These notes report only estimates from a machine-learned model of what the named methods would give, not calculations or measurements. Some random noise has been added.

For reference, the surrogate HSE06 neutral-interstitial binding energy for silicon containing interstitial F attached to the ZnV cluster is about 2.8 eV.
In surrogate HSE06, the trapping energy (energy released when the neutral cluster binds one more neutral interstitial) associated with an extra Ta atom between lattice sites held at the N4V complex in Ge is 4.0 eV.
Surrogate HSE06 | Sc2O3 (Ia-3) in which a vacancy on the Sc sublattice has captured a single N interstitial | pair stabilization energy (energy saved by combining two neutral defects into a neutral complex) | 4.1 eV
The surrogate HSE06 result for the neutral-state binding energy of the nearest-neighbour configuration of Mg occupying one Zn site and the Pd interstitial in wurtzite ZnO is 0.9 eV.
Our surrogate HSE06 estimate of the neutral complex binding energy for Pt occupying one In site as a nearest neighbour of a single Mo atom replacing Ga in In0.5Ga0.5As, with In and Ga in alternate (001) planes (the real alloy is mostly random) is 0.5 eV.
Question: For an interface holding a sheet density of 1.1e15 Zr atoms per cm² between Cr(110) and rock salt-type TiN(110) (remark: not checked against measurements), what is the work of adhesion (energy per area to part the interface into relaxed surfaces, leaving the impurity where the energy is lower) in surrogate r2SCAN? Answer: 3.6 J/m2.
Note that the surrogate r2SCAN dopant segregation energy for the IrGa (relaxed from COD 1523837)/Si(110) heterointerface hosting an extra Al atom between lattice sites (remark: an idealized interface) is about -3.2 eV.
When SiGe containing the Zn interstitial and one N atom in an interstitial position as nearest neighbours is treated with surrogate HSE06, the pair binding energy (neutral charge states, negative if unbound) is 1.95 eV.
For reference, the surrogate r2SCAN interfacial segregation energy (energy at the preferred interface site, taking the semiconductor interior as zero) for a single C atom replacing Si at the buried interface of ZrPt3-covered Si(111) (remark: an idealized interface) is -0.14 eV.
The surrogate r2SCAN value of the solute segregation energy (energy with the dopant at its preferred interface site less that with it in the semiconductor) for the Ti interstitial at the Yb/Ge(110) interface (remark: an idealized interface) is -3.1 eV.
Question: For an extra Ti atom between lattice sites and a single Zr atom replacing W in adjacent positions in the bulk 2H-WS2 lattice, what is the pair dissociation energy (energy needed to split the neutral pair into isolated neutral defects) in surrogate HSE06? Answer: 1.9 eV.
